None of the values below was calculated or measured; each is a machine-learned estimate of what the named method would yield. Some random noise has been added.

Entry for a pair of adjacent defects in Ge comprising a single Zr interstitial and an extra Ru atom between lattice sites: ML-predicted HSE06 pair binding energy (energy of the isolated neutral defects minus that of the neutral pair) = 2.0 eV.
Using ML-predicted HSE06, we find that the interstitial binding energy (relative to the existing neutral cluster and a distant neutral interstitial, positive if bound) for Cl at an interstitial site attached to a dopant-vacancy complex of composition Be2V in silicon is 4.8 eV.
Within ML-predicted HSE06, the neutral-interstitial binding energy for the Cl interstitial attached to a vacancy decorated with four Be on adjacent substitutional sites in silicon comes to 5.94 eV.
Here the defect-pair binding energy for the nearest-neighbour pair of the Be_Si substitutional defect and a substitutional H atom in silicon (remark: all defects neutral) is given by ML-predicted HSE06 as 1.8 eV.
ML-predicted HSE06 puts the incremental interstitial binding energy for an interstitial Na atom attached to a vacancy whose nearest neighbours include two Al in germanium (remark: all defects neutral) at about 1.4 eV.
The ML-predicted HSE06 functional places the binding energy for a single Te atom replacing Ge with a single Zr interstitial as its nearest neighbour in Ge (remark: all defects neutral) at 0.8 eV.
At the ML-predicted HSE06 level, the binding energy (cost of moving the two defects far apart, all species neutral) for the V_Ge defect directly beside N on the Ge sublattice in SiGe is 2.1 eV.
ML-predicted HSE06 puts the pairing energy (isolated neutral defects minus neutral pair, positive if bound) for P on a host lattice site as a nearest neighbour of the Co_i defect in silicon at about 0.5 eV.
For the association energy (energy released on pairing, with all species neutral) for the Co-on-Ge substitution with Ba occupying one Si site as its nearest neighbour in SiGe, ordered as zinc blende (the real alloy is random), the ML-predicted HSE06 value is 1.53 eV.
